Crystal & Space group & System & Method & E$_{f}$ [eV] \\
\hline
CaYGaO4 & Cmcm & neutral O vacancy, O-rich & ML-r2SCAN & 5.0 \\
EuH$_{2}$P$_{2}$O$_{7}$ & C2/c, #15 & point defect $\mathrm{V_{O}}$[0], oxygen-rich environment & ML-r2SCAN & 3.4 \\
HoScSe & P4/nmm, #129 & point defect $\mathrm{V_{Sc}}$[0], scandium-rich environment & ML-r2SCAN & 1.1 \\
Si7Bi8O24 & P2 & neutral O vacancy, O-rich & ML-r2SCAN & 3.8 \\
SrNi(SO$_{4}$)$_{2}$ & R$\bar{3}$, #148 & point defect $\mathrm{V_{Ni}}$[0], nickel-rich environment & ML-r2SCAN & 5.9 \\
LiNbC & R3m, #160 & point defect $\mathrm{V_{C}}$[0], carbon-rich environment & ML-r2SCAN & 2.0 \\
ScPd$_{3}$ & R$\bar{3}$m, #166 & point defect $\mathrm{V_{Pd}}$[0], palladium-rich environment & ML-r2SCAN & 1.5 \\
SrHfN$_{2}$ & Pca2$_{1}$, #29 & point defect $\mathrm{V_{Sr}}$[0], strontium-rich environment & ML-r2SCAN & 5.8 \\